Calculated results with some random noise added

{"formula": "4H-SiC", "case": "nitrogen–chlorine complex (N_C–Cl_C)", "xc": "approximate HSE", "association energy for neutral defects (positive = bound) [eV]": 0.97}
{"formula": "Al2O3", "sg": "R-3c", "case": "Pt migration by the interstitial mechanism, corundum, charge +2, unpaired electrons: 2", "xc": "approximate r²SCAN", "remark": "If the spin changes on the way, to 0 unpaired electrons, the barrier in r2SCAN could be as low as 1.50 eV; If the spin changes on the way, to 0 unpaired electrons, the barrier in HSE06 could be as low as 1.47 eV", "barrier to long-range migration in three dimensions [eV]": 2.78}
{"formula": "SnO2", "sg": "P42/mnm", "case": "Ti migration by the vacancy mechanism, rutile, on Sn's site, paired with a vacancy of Sn, charge -4", "xc": "approximate r²SCAN", "migration barrier height along [0 0 1] [eV]": 2.94}
{"formula": "monoclinic HfO₂", "sg": "P2₁/c", "case": "hydrogen–nitrogen complex (Hᵢ–N_O)", "xc": "approximate HSE", "remark": "the host may rearrange around N_O–H_i(+5); N_O–H_i(+5) may not be converged", "E_CBM - E(5+/2+) [eV]": 4.73}
{"formula": "c-Si", "case": "tin–bismuth complex (Sn_Si–Bi_Si)", "xc": "approximate HSE", "association energy for p-type limit, E_F = E_v (positive = bound) [eV]": -0.04}
{"formula": "monoclinic ZrO₂", "sg": "P2₁/c", "case": "yttrium–strontium complex (Y_Zr–Sr_Zr)", "xc": "approximate HSE", "remark": "the host may rearrange around Sr_Zr–Y_Zr(0); the host may rearrange around Sr_Zr(+2); the host may rearrange around Y_Zr(+1)", "association energy for Fermi level at the host's own trapped hole's level (positive = bound) [eV]": 0.58}
{"formula": "diamond-cubic Ge", "case": "sulfur–nitrogen complex (S_Ge–N_Ge)", "xc": "approximate HSE", "association energy for neutral defects (positive = bound) [eV]": 2.04}
{"formula": "titanium oxide TiO₂", "sg": "P4₂/mnm", "case": "diffusion of interstitial copper, rutile, 1+ charge state", "xc": "approximate r²SCAN", "migration barrier height along [0 0 1] [eV]": 0.06}
{"formula": "ZB GaAs", "case": "vacancy–gallium complex (V_As–Ga_As)", "xc": "approximate HSE", "remark": "Ga_As–v_As(-3) can rearrange into a lower defect; Ga_As–v_As can rearrange into a lower defect; v_As can rearrange into a lower defect", "association energy for n-type limit, E_F = E_c (positive = bound) [eV]": 0.36}
{"formula": "InP", "sg": "F-43m", "case": "Y migration by the vacancy mechanism, zinc-blende, on In's site, paired with a vacancy of In, charge -3", "xc": "approximate r²SCAN", "barrier to long-range migration in three dimensions [eV]": 1.68}
{"formula": "zinc blende GaSb", "sg": "F4̄3m", "case": "vacancy–tellurium complex (V_Ga–Te_Sb)", "xc": "approximate HSE", "association energy for Te_Sb⁺ + V_Ga⁻ -> (Te_Sb–V_Ga)⁰ (positive = bound) [eV]": 0.97}
{"formula": "beta-Ga₂O₃", "case": "magnesium–chlorine complex (Mg_Ga–Cl_O)", "xc": "approximate HSE", "association energy for n-type limit, E_F = E_c (positive = bound) [eV]": 0.71}
{"formula": "HfZrO4", "sg": "Pc", "case": "Ga on Hf's site next to a vacancy of O, an ordered alloy", "xc": "approximate HSE", "association energy for Ga_Hf⁻ + V_O²⁻ -> (Ga_Hf–V_O)³⁻ (positive = bound) [eV]": 1.28}
{"formula": "cubic Y₂O₃", "case": "nitrogen–aluminum complex (N_O–Al_Y)", "xc": "approximate HSE", "E_CBM - E(0/−) [eV]": 2.35}
{"formula": "w-AlN", "case": "sulfur–beryllium complex (S_N–Be_Al)", "xc": "approximate HSE", "association energy for neutral defects (positive = bound) [eV]": 6.02}
{"formula": "ZrSiO₄", "sg": "I4₁/amd", "case": "diffusion of interstitial fluorine, zircon-type, 1+ charge state", "xc": "approximate HSE", "remark": "At the highest saddle the closed shell isn't the lowest electronic state", "migration barrier height along [0 1 0] [eV]": 2.03}